Properties predicted by machine learning:

- Na4MoO5 [C2/c]: ML-r²SCAN bulk modulus 59 GPa
- Re/AlGaN2(0001): ML-r²SCAN with HSE06 band edges (remark: this method failed a lab check) electron barrier 2.07 eV
- calcium chromate(V) [R-3c]: ML-r²SCAN bulk modulus 95 GPa
- dicalcium silicate [Fd-3m]: ML-HSE06 with spin-orbit coupling where it matters, over all directions electron effective mass 0.47 electron masses
- InSbF6 [C2/m]: ML-r²SCAN estimated band gap 3.33 eV
- SmP5O14 [R-3c]: ML-HSE06 (remark: 4f levels left out) estimated band gap 7.58 eV
- sodium niobate [R3c], Na diffusion via vacancies, ion charge: 1, path: the easiest: ML-r²SCAN on a learned potential's paths migration barrier 1.28 eV
- SrMgSi2S6 [I4/mcm]: ML-r²SCAN+rVV10 shear modulus 19.6 GPa
- amorphous SiO2/HfO2 interface modified by an oxide layer of 75 at.% Ti and 25 at.% Ac on a cation basis: ML-r²SCAN (remark: a learned potential made the glass; this method failed a lab check; the HfO2 is largely crystalline) threshold shift -0.238 V
- K6InO3 [C2/m], (10-1) face: ML-r²SCAN surface energy 0.12 J/m²
- HfTi6Sn4 [R-3m]: ML-r²SCAN plasma frequency 2.12 eV
- Co57Sc31B12 glass: ML-r²SCAN (remark: a learned potential made the glass; the modulus is about 15% above a fully relaxed glass's) Young's modulus 107 GPa
- TiAl(101)/CeO2(110): ML-r²SCAN+rVV10 with HSE06 band edges electron barrier 0.54 eV
- CuMgBeAlS4 [P2_1/c], (101) face: ML-r²SCAN+rVV10 surface energy 0.68 J/m²
- PdRhTe6 [R-3], (11-20) surface: ML-r²SCAN+rVV10 work function 4.82 eV
- amorphous Y61Al27Si12 oxide: an ML model of a learned potential density 4.34 g/cm³